ML-r²SCAN+rVV10 with HSE06 band edges predicts that CoAl(110) on Nb2O5(111) (B-type pentoxide structure) has an electron injection barrier of 0.4 eV.